{"formula": "Mg₆CrO₈", "sg": "Fm3̄m, cubic", "xc": "ML-r²SCAN+U", "hole effective mass [m₀]": 6.2}